Estimates from a network trained on simulations

NpAgTlSe3(101) (Cmcm), from the bulk band edges
functional: ML-HSE06
valence band maximum below the vacuum level: 5.56 eV

film of a-Hf0.8Mg0.2O1.8 on GaP
functional: ML-r²SCAN with hybrid band edges
remark: a learned potential made the glass; this method failed a lab check
conduction-edge offset (Hf0.8Mg0.2O1.8 relative to GaP): 1.58 eV

LaMgAsS (R3m)
functional: ML-r²SCAN and r²SCAN+rVV10
electronic dielectric constant: 7.87

CoAl (110) coating on FeB-structured TiSi (001)
functional: ML-r²SCAN+rVV10
remark: this method failed a lab check
ideal work of separation: 3.25 J/m^2

Au3Ni2Ti3 (Immm)
functional: ML-r2SCAN
estimated bandgap energy: 0.00 eV

amorphous Co36Fe30B16Zr18
functional: ML-r2SCAN
remark: a learned potential made the glass; the modulus is about 15% above a fully relaxed glass's
modulus of elasticity: 145 GPa

V3LaBa3O12 (Cm)
functional: ML-r2SCAN
effective mass of holes: 8.4 m_e

amorphous Co62Si30Ta8
functional: ML-r2SCAN
remark: a learned potential made the glass
density: 8.63 g/cc

Al3YSr2O8(100) (P4/mmm)
functional: ML-r2SCAN
valence band maximum below the vacuum level: 4.95 eV

Al2VTi3C2(130) (Pnnm)
functional: ML-PBEsol
specific surface energy: 2.27 J/m^2

niobia(100) (Pnma), from the bulk band edges
functional: ML-r²SCAN+rVV10
valence band maximum below the vacuum level: 8.40 eV

RuTeS(101) (Pbca), from the bulk band edges
functional: ML-HSE06
valence band maximum below the vacuum level: 5.38 eV

Pd2NiCo(113) (P4/mmm)
functional: ML-r²SCAN+rVV10
work function φ: 4.79 eV

glassy 82.4HfO2·10.6La2O3·7.1Al2O3
functional: ML-r²SCAN+rVV10
remark: a learned potential made the glass
density: 8.24 g/cc

CrV2O6 (P42/mnm), V–Cr antisite pair, charge: 0
functional: ML-r²SCAN+U
formation energy of a pair of neighbouring anti-site defects: 0.40 eV

potassium magnesium trifluoride (P63/mmc), Fe_Mg
functional: ML-HSE06
remark: further charges may be stable
(1+/0) donor level above the valence band: 4.37 eV

amorphous Zn38P31Si31 oxide
functional: ML-r²SCAN with HSE06's shift
remark: a learned potential made the glass; this method failed a lab check
estimated Tauc-plot optical bandgap: 5.11 eV

ZnAg2Y8 (C2/m)
functional: ML-r2SCAN
electron-phonon resistivity at 300 K: 128 micro-ohm cm

1L MoSSe (Se side down) contacted by HfSiS
functional: ML-r²SCAN+rVV10 with HSE06 band edges
remark: this method failed a lab check
n-type Schottky barrier: 1.17 eV

Cu2CdGeS4 (110) covered by Ba4As2O (001)
functional: ML-r²SCAN+rVV10 with HSE06 band edges
VBO (Ba4As2O relative to Cu2CdGeS4): 0.97 eV

R-3m Ba3P2O8(01-15) on Pm-3m KZnF3(110)
functional: ML-r²SCAN+rVV10 with HSE06 band edges
VBO (Ba3P2O8 relative to KZnF3): 1.13 eV

Pnma Co2Si(001) on Pm-3m BaSnO3(100)
functional: ML-r²SCAN+rVV10 with HSE06 band edges
remark: this method failed a lab check
n-type Schottky barrier: -0.32 eV

Nb on ZnSe(001)
functional: ML-r2SCAN
specific interfacial energy: 0.27 J/m^2

Mo (110) coating on FeB-structured TiSi (210)
functional: ML-r²SCAN+rVV10
remark: this method failed a lab check
ideal work of separation: 4.18 J/m^2

ZnSe (001) with a NiP3 overlayer
functional: ML-r2SCAN
specific interfacial energy: 0.99 J/m^2

Re4CaSi2(110) (Cmmm)
functional: ML-r2SCAN
work function φ: 3.58 eV

amorphous Si88Ti12 oxide
functional: ML-r²SCAN with HSE06's shift
remark: a learned potential made the glass; this method failed a lab check
estimated Tauc-plot optical bandgap: 5.16 eV

AuPt gate electrode on a-ZrO2, with 2 O/nm² at the interface
functional: ML-r2SCAN
remark: a learned potential made the glass; this method failed a lab check
metal gate effective work function: 5.58 eV

Sb3Ba on amorphous HfO2
functional: ML-r2SCAN
remark: a learned potential made the glass
work of separation with slabs frozen at the interface geometry: 1.28 J/m^2

AlAs1−xPx (x = 0.0625)/Hg0.1875Cd0.5Mg0.3125S heterostructure on a (001) GaP substrate
functional: ML-HSE06 + spin-orbit coupling
remark: this method failed a lab check
CBO (Hg0.1875Cd0.5Mg0.3125S relative to AlAs0.9375P0.0625): -0.50 eV

BAs (111)B covered by ScAlN2 (010) [wurtzite (10-10)]
functional: ML-r²SCAN+rVV10 with HSE06 band edges
VBO (ScAlN2 relative to BAs): -2.72 eV

Cu3VSe4 (110) on Bi2O2Se (101)
functional: ML-r²SCAN+rVV10
remark: this method failed a lab check
ideal work of separation: 0.74 J/m^2